Calculated results with some random noise added

α-quartz SiO2 [P3221], S on O's site next to interstitial Na by approximate HSE06 (remark: the host may rearrange around Na_i(-1)) => E_bind ((S_{O}-Naᵢ)⁻ from S_{O}⁰ + Naᵢ⁻, energy released on pairing) 1.28 eV
BN [F4̄3m], C substitutional on N paired with a Si substitutional on B by approximate HSE06 => E_bind ((C_{N}-Si_{B})⁺ from C_{N}⁰ + Si_{B}⁺, energy released on pairing) 0.19 eV
ordered Hf₀.₅Zr₀.₅O₂ [Pc], La substitutional on Hf paired with an Y substitutional on Zr, ordered alloy structure by approximate HSE06 => E_bind (neutral pair from neutral constituents, energy released on pairing) 0.61 eV
wurtzite AlN [P63mc], Mg on Al's site next to a vacancy of Al by approximate HSE06 (remark: Mg_Al–v_Al can rearrange into a lower defect) => acceptor ionization energy (0/−) 1.99 eV
theta-Al2O3 [C2/m], Mg on Al's site next to a vacancy of Al by approximate HSE06 (remark: Mg_Al–v_Al(-3) may not be converged; Mg_Al–v_Al can rearrange into a lower defect) => charge-state transition level (2−/3−) referenced to the VBM 1.82 eV
wurtzite GaN [P63mc], C on Ga's site next to C on N's site by approximate HSE06 (remark: the host may rearrange around C_Ga–C_N(+3)) => charge-state transition level (3+/+) referenced to the VBM 0.56 eV
3C-SiC [F-43m], B on C's site next to B on C's site by approximate HSE06 => E_bind ((B_{C}-B_{C})⁰ from B_{C}⁰ + B_{C}⁰, energy released on pairing) 1.19 eV
HfO₂ [Pca2₁], interstitial Na (Naᵢ) diffusion, polar orthorhombic, +1 charge state by approximate r2SCAN (remark: 2 of the search's elastic bands or relaxations gave no result, which could hide a lower path) => barrier to migration in the [0 0 1] direction 1.62 eV
bixbyite In2O3 [Ia-3], N on O's site next to Zr on In's site by approximate HSE06 (remark: N_O–Zr_In(+5) may not be converged; N_O(+5) may not be converged) => E_bind (Fermi level at the host's own trapped hole's level, energy released on pairing) -1.52 eV
β-Ga₂O₃, Be substitutional on Ga paired with a S substitutional on O by approximate HSE06 => E_bind ((Be_{Ga}-S_{O})⁻ from Be_{Ga}⁻ + S_{O}⁰, energy released on pairing) 0.35 eV
β-Si₃N₄, Hf substitutional on Si paired with a Mg substitutional on Si by approximate HSE06 (remark: the host may rearrange around Hf_Si–Mg_Si(+1)) => charge-state transition level (+/0) referenced to the VBM 0.54 eV
Si, C at a substitutional site paired with C at a substitutional site by approximate HSE06 => E_bind ((C_{Si}-C_{Si})²⁻ from C_{Si}⁰ + C_{Si}⁰ + 2 e⁻, energy released on pairing) -0.23 eV
monoclinic ZrO₂ [P2₁/c], N substitutional on O paired with a Si substitutional on Zr by approximate HSE06 => E_bind (neutral pair from neutral constituents, energy released on pairing) 1.08 eV